Estimated by a model fitted to DFT

* ThNi₂ (101̄0) covered by FePt (101): estimated r2SCAN+rVV10 ideal work of separation (W_sep) 3.77 J/m²
* Mg(0001) on BiOCl(001) (matlockite structure): estimated r2SCAN+rVV10 (remark: this method failed a lab check: a work of adhesion's change between two substrates) separation work 0.33 J/m²
* Ir (111) coating on MgSiN₂ (100) (β-NaFeO2 structure): estimated r2SCAN+rVV10 (remark: this method failed its lab check) separation work 2.51 J/m²
* Ag (111) coating on HfGeO₄ (112) (scheelite structure): estimated r2SCAN+rVV10 (remark: this method failed a lab check: a work of adhesion's change between two substrates) separation work 1.13 J/m²
* TiIr₃ (111) covered by NbIr₃ (111): estimated r2SCAN+rVV10 ideal work of separation (W_sep) 6.39 J/m²
* rhombohedral InSe (0001) covered by RuGa₂ (001): estimated r2SCAN+rVV10 ideal work of separation (W_sep) 0.67 J/m²
* Ca (111) covered by Sc₅Si₃ (0001): estimated r2SCAN+rVV10 ideal work of separation (W_sep) 1.7 J/m²
* Ti (0001) coating on TiO₂ (001) (anatase structure): estimated r2SCAN+rVV10 (remark: this method failed a lab check: a work of adhesion's change between two substrates) separation work 3.25 J/m²
* Pnma SnSe(100) on R-3m KHoS2(0001): estimated r2SCAN+rVV10 ideal work of separation (W_sep) 0.26 J/m²
* CaTe (100) covered by MgTa₂O₆ (100): estimated r2SCAN+rVV10 ideal work of separation (W_sep) 0.91 J/m²
* Fm-3m Co2FeAl(110) on P63/mmc Mg(10-11): estimated r2SCAN+rVV10 ideal work of separation (W_sep) 2.51 J/m²
* rhombohedral Ga₂O₃ (101̄1) covered by Li₃N (101̄0): estimated r2SCAN+rVV10 ideal work of separation (W_sep) 2.07 J/m²